ML estimates for possibly hypothetical materials (not first-principles results)

[ML-GW (G₀W₀@r2SCAN)] K2NaP in R3m: estimated energy gap = 1.50 eV
[ML-HSE06 hybrid DFT] BBr18PSe3 in #25: estimated energy gap = 2.36 eV
[ML-HSE06 hybrid DFT] CoPd7Pt4F32 in C2: estimated energy gap = 1.70 eV
[ML-GW (G₀W₀@r2SCAN)] Pt2S6Th in #12: estimated energy gap = 2.10 eV
[ML-HSE06 hybrid DFT] AuF3La4 in #166: estimated energy gap = 0.00 eV
[ML-HSE06 hybrid DFT] As4O5 in Cmcm: estimated energy gap = 4.23 eV
[ML-HSE06 hybrid DFT] Cl6Li2W in #148: estimated energy gap = 1.34 eV
[ML-HSE06 hybrid DFT] Co3O8Zn2 in #12: estimated energy gap = 1.78 eV
[ML-HSE06 hybrid DFT] C20H12Br2N2 in #2: estimated energy gap = 3.33 eV
[ML-HSE06 hybrid DFT] CuSnTe2 in #10: estimated energy gap = 0.00 eV
[ML-HSE06 hybrid DFT] F2MoO4Ti in #7: estimated energy gap = 3.59 eV
[ML-HSE06 hybrid DFT] MnNiO3 in #2: estimated energy gap = 2.93 eV
[ML-DD-r2SCANH] ScSeF in Pmmn: estimated energy gap = 3.06 eV
[ML-DD-r2SCANH with spin-orbit coupling] C2TiO5 in P3m1: estimated energy gap = 4.15 eV
[ML-HSE06 hybrid DFT] NaUO3 in R3c: estimated energy gap = 3.62 eV
[ML-HSE06 hybrid DFT] Ba2Ca3O6 in #167: estimated energy gap = 4.20 eV
[ML-HSE06 hybrid DFT] C13H9Mo3O2 in #4: estimated energy gap = 1.69 eV
[ML-HSE06 hybrid DFT] CuSnAuO6 in P-31c: estimated energy gap = 0.87 eV
[ML-HSE06 hybrid DFT] Bi2NiO6Pd in #14: estimated energy gap = 1.75 eV
[ML-HSE06 hybrid DFT] C4H6CaN6O8P2 in #14: estimated energy gap = 5.92 eV
[ML-DD-r2SCANH with spin-orbit coupling] GdO4Rb2Y in #46: estimated energy gap = 5.73 eV
[ML-HSE06 hybrid DFT] BaLaMnO3 in Cmcm: estimated energy gap = 0.10 eV
[ML-HSE06 hybrid DFT] BaAl2Br8 in C2/c: estimated energy gap = 5.48 eV
[ML-HSE06 hybrid DFT] BeSe2Zn in #31: estimated energy gap = 3.38 eV
[ML-HSE06 hybrid DFT] AlCl6Ir in #15: estimated energy gap = 3.78 eV
[ML-HSE06 hybrid DFT] F6FeIn2K in #225: estimated energy gap = 3.30 eV
[ML-HSE06 hybrid DFT] BiF4Na in #123: estimated energy gap = 5.29 eV
[ML-HSE06 hybrid DFT] BaFe2Rb2S4 in #12: estimated energy gap = 2.15 eV
[ML-HSEsol] orthorhombic Bi2O5Si in #36: estimated energy gap = 3.97 eV
[ML-HSE06 hybrid DFT] AlBi3Mo2O12 in #15: estimated energy gap = 3.96 eV
[ML-HSE06 hybrid DFT] Na18O25Ta6 in #1: estimated energy gap = 4.54 eV
[ML-HSE06 hybrid DFT] Cr7Se8 in #12: estimated energy gap = 0.00 eV